Machine-learning estimates, not calculations

Q: What does ML-predicted r2SCAN+rVV10 give for a hexagonal Ti<sub>2</sub>InN(0001)/monoclinic TaTe<sub>2</sub>(20-1) stack?
A: The work of interfacial separation is 2.04 J m-2.

Task: estimate the ML-predicted r2SCAN+rVV10 result for a cubic MgAg(100)/trigonal ZrSe<sub>2</sub>(0001) stack (remark: this method failed a lab check: work of separation).
Answer: work of interfacial separation 1.18 J m-2